Estimates, from a fitted model

For each compound: ML-estimated formation enthalpy [eV/atom]; ML-estimated Debye temperature [kelvins]; ML-estimated total thermal conductivity [W/(m K)]; ML-estimated polycrystalline bulk modulus [GPa]
PtRu8, -0.01, 500, 74, 313
Ba6MnO8, -2.74, 290, 1.25, 82
MgBi2O4 (P4122), -1.73, 280, 2.06, 62
Cu0.36Co2.64O4 (Fd-3m), -1.24, 480, 7.3, 201
Sr6Fe23, 0.14, 290, 11.6, 78
Rb2Tb2Se7, -1.45, 190, 1.02, 32.8
Ca2SbHO5, -2.44, 450, 2.98, 89
Mn0.96Cd0.04As0.968, -0.29, 290, 7.0, 38.5
TbI2 (P-3m1), -1.51, 130, 2.61, 20.4
Li3Ge2, -0.32, 370, 12.8, 39.2
Ca2Ce, -0.02, 180, 10.7, 19.9
Nb2Sb3, -0.35, 310, 6.1, 104
AgZrO3, -2.33, 410, 3.60, 150
CsBiBr4, -1.22, 110, 0.256, 10.5
Na2CdO2, -1.45, 380, 4.66, 66
Si4Pt (Im-3m), -0.22, 410, 15.0, 150
GeTa3, -0.24, 260, 11.6, 200
Os3Pt8Se8S6, -0.36, 200, 5.1, 63
HoGaO3 (C2/c), -3.14, 470, 7.1, 172
La6Ti6MnO23, -3.49, 480, 1.93, 158
V6Zn2Sn3Si2O24, -2.35, 520, 2.86, 141
NbAl0.74Cu1.26, -0.26, 370, 18.0, 159
InBr2 (Fd-3m), -0.94, 110, 1.01, 11.9
PtIn, -0.55, 230, 43.6, 138